Os₂Hf₂La₂K₁₀O₁₉ in C2/m | ML-r²SCANh | density: 5.18 g cm⁻³